Rough figures, taken from calculations and perturbed at random

compound & symmetry & system & method & remark & result \\
\hline
o-hafnium oxide & Pca2₁ & Ta–Y defect pair (Ta_Hf–Y_Hf) & approximate DFT-HSE06 & some electrons of Ta_Hf–Y_Hf(-4) may be the host's own; some electrons of Ta_Hf–Y_Hf(-5) may be the host's own; Ta_Hf–Y_Hf(-5) may not be converged & E(-4/-5) - E_VBM 4.98 eV \\
magnesium oxide (MgO) & Fm3̄m & Br interstitial migration, rock-salt, +1 charge state & approximate DFT-r2SCAN & The lowest form's or the saddle's largest moves, in the smaller cell and then in HSE06, add up to over 0.8 Å, so HSE06's value is less sure & E_m (3D) 2.48 eV \\
α-quartz silica & P3₂21 & C–Zr defect pair (C_O–Zr_Si) & approximate DFT-HSE06 & - & E_bind for (C_O–Zr_Si)[0] formed from C_O[0] + Zr_Si[0] (positive = bound) -0.41 eV \\
BN & P63/mmc & Ge migration by the interstitial mechanism, hexagonal, charge +2 & approximate DFT-HSE06 & - & migration barrier within the (0 0 1) plane 0 eV \\
monoclinic gallium oxide & - & Cl–Ti defect pair (Cl_O–Ti_Ga) & approximate DFT-HSE06 & - & E(+2/+1) - E_VBM 2.74 eV \\
monoclinic zirconia & - & Ti–O defect pair (Ti_Zr–Oᵢ) & approximate DFT-HSE06 & - & E_bind for (Ti_Zr–Oᵢ)[-2] formed from Ti_Zr[0] + Oᵢ[-2] (positive = bound) 0.32 eV \\
YF3 & Pnma & O migration by the interstitial mechanism, orthorhombic, charge -2 & approximate DFT-r2SCAN & - & migration barrier within the (1 0 0) plane 0.98 eV \\
corundum (alumina) & - & Mg–vacancy defect pair (Mg_Al–V_O) & approximate DFT-HSE06 & - & E_bind for (Mg_Al–V_O)[-1] formed from Mg_Al[-1] + V_O[0] (positive = bound) 0.34 eV \\